Surrogate-model predictions

ML-r2SCAN+rVV10 run on Na(110) on a Ca₃SiO(100) substrate (remark: this method failed a lab check: work of separation) finished: work of separation = 0.54 J/m²
ML-r2SCAN+rVV10 run on Zn(0001) on a MoGe₂(001) substrate finished: work of separation = 2.47 J/m²
ML-r2SCAN+rVV10 run on Fe(100) on a BiOF(001) substrate (remark: this method failed a lab check: work of separation) finished: work of separation = 0.89 J/m²
ML-r2SCAN+rVV10 run on V₂AlC(0001) on a PbS(111) substrate (remark: this method failed a lab check: work of separation) finished: work of separation = 1.97 J/m²
ML-r2SCAN+rVV10 run on KSmS₂(0001) on a SrZn₂P₂(0001) substrate finished: work of separation = 0.34 J/m²
ML-r2SCAN+rVV10 run on Ga(001) on a SrAgP(0001) substrate (remark: this method failed a lab check: work of separation) finished: work of separation = 1.29 J/m²
ML-r2SCAN+rVV10 run on Co₂FeAl(111) on a BAs(110) substrate (remark: this method failed a lab check: work of separation) finished: work of separation = 2.84 J/m²
ML-r2SCAN+rVV10 run on Be(101̄1) on a Co₂FeAl(110) substrate finished: work of separation = 4.3 J/m²
ML-r2SCAN+rVV10 run on LaRhO₃(001) on a HgF₂(110) substrate finished: work of separation = 2.57 J/m²
ML-r2SCAN+rVV10 run on BaCl₂(100) on an YNiBi(100) substrate finished: work of separation = 0.83 J/m²
ML-r2SCAN+rVV10 run on hexagonal YSi₂(101̄0) on a MnPt(001) substrate finished: work of separation = 4.14 J/m²
ML-r2SCAN+rVV10 run on Ir₂P(111) on a MoP(101̄0) substrate finished: work of separation = 3.28 J/m²
ML-r2SCAN+rVV10 run on YPd₃(100) on a LaBi(100) substrate finished: work of separation = 2.12 J/m²
ML-r2SCAN+rVV10 run on Fm-3m Pt(100) on Fm-3m Co2MnSi(110) finished: work of separation = 4.73 J/m²
ML-r2SCAN+rVV10 run on Ir(111) on a CoSi₂(110) substrate finished: work of separation = 4.8 J/m²
ML-r2SCAN+rVV10 run on P63/mmc Ti3AlC2(0001) on Immm K2PtS2(011) (remark: this method failed a lab check: work of separation) finished: work of separation = 1.58 J/m²
ML-r2SCAN+rVV10 run on Pm-3m MgPd(110) on Fm-3m Al(100) finished: work of separation = 2.51 J/m²
ML-r2SCAN+rVV10 run on LiH(100) on an InS(100) substrate finished: work of separation = 0.4 J/m²
ML-r2SCAN+rVV10 run on AgMg(110)/Si-terminated La₂SiO₅(010) interface (remark: this method failed a lab check: a work of adhesion's change between two substrates) finished: work of separation = 0.83 J/m²
ML-r2SCAN+rVV10 run on C2/c LaNbO4(22-1) on Fm-3m Li2Te(111) finished: work of separation = 0.82 J/m²
ML-r2SCAN+rVV10 run on PdTe₂(0001) on a ZrB₁₂(111) substrate finished: work of separation = 1.5 J/m²
ML-r2SCAN+rVV10 run on MgO(100) on a TbNiSb(100) substrate finished: work of separation = 0.8 J/m²
ML-r2SCAN+rVV10 run on Ge(100) on an As₂S₃(010) substrate finished: work of separation = 0.56 J/m²
ML-r2SCAN+rVV10 run on RuAl(110)/Ta₂O₅(110) interface (remark: this method failed a lab check: a work of adhesion's change between two substrates) finished: work of separation = 1.35 J/m²
ML-r2SCAN+rVV10 run on SrMg₂Sb₂(0001) on a RbLaO₂(101̄4) substrate finished: work of separation = 0.87 J/m²
ML-r2SCAN+rVV10 run on RhSi(110) on a Ni₃C(101̄4) substrate finished: work of separation = 4.47 J/m²
ML-r2SCAN+rVV10 run on NaBr(100) on a MgI₂(0001) substrate finished: work of separation = 0.17 J/m²
ML-r2SCAN+rVV10 run on Pnma Pt2Ge3(001) on Fm-3m AgBr(111) (remark: this method failed a lab check: work of separation) finished: work of separation = 0.85 J/m²
ML-r2SCAN+rVV10 run on LaCd(100) on a FeCo(110) substrate finished: work of separation = 3.1 J/m²
ML-r2SCAN+rVV10 run on VIr₃(110) on a Ca₃AsN(100) substrate (remark: this method failed a lab check: work of separation) finished: work of separation = 2.63 J/m²
ML-r2SCAN+rVV10 run on Ce(111)/tungsten carbide-type TaN(101̄0) interface (remark: this method has passed no lab check, and failed one on pairs that react) finished: work of separation = 3.14 J/m²
ML-r2SCAN+rVV10 run on Ag(111)/diamond-type C(001) interface (remark: this method failed its lab check) finished: work of separation = 1.9 J/m²